Task: estimate the ML-r2SCAN+rVV10 result for C<sub>16</sub>H<sub>16</sub>N<sub>2</sub>O<sub>2</sub> in P-1.
Answer: hole mass 7.0 m_e